At the ML-r2SCAN+rVV10 with HSE06 band edges level, FeAl6(100) (Cmcm) deposited on Sr3Sn2O7(100) (Cmcm) (remark: this method failed a lab check) shows an electron barrier of -0.2 eV.
At the ML-r2SCAN level, the (101) surface of Mn2RhPb [I-4m2] shows a surface energy of 1.0 J/m2.
According to ML-r2SCAN+rVV10, Li2ZnSnS4 [C2/m] has a hole mass of 1.0 m_e.
According to ML-r2SCAN+rVV10 with HSE06 band edges, the point defect Sc_i in ScNaCs2Cl6 [Fm-3m] (remark: further charges may be stable) has a transition level above valence band (+1/0) of 4.6 eV.
According to ML-HSE06+SOC, InAs/In0.625Al0.375As0.875Sb0.125 on InAs(001) (remark: this method failed a lab check) has an electron barrier from the first layer into the second of 0.5 eV.
According to ML-HSE06, Be2Si2SbAs3 [Pc] has a predicted band gap of 1.2 eV.
At the ML-r2SCAN+rVV10 level, Al5LiO4 [P6_3/mmc] shows a shear modulus of 65 GPa.
According to ML-r2SCAN+rVV10, Ga8Te10SeS [P63] has a shear modulus of 19 GPa.
At the ML-r2SCAN level, amorphous aluminum silicon magnesium oxide (Al0.73Si0.21Mg0.06O1.575) (remark: a learned potential made the glass) shows a formation energy of -3.1 eV/atom.
At the ML-r2SCAN+U level, NbGaBa2O6 [P6_3/mmc] shows a mean electron effective mass of 1.5 m_e.
According to ML-r2SCAN+rVV10, Sr2ZnF6 [P-3] has a bulk modulus of 89 GPa.
At the ML-r2SCAN level, Co21FeTi14Sc [Cm] shows a formation energy of -0.3 eV/atom.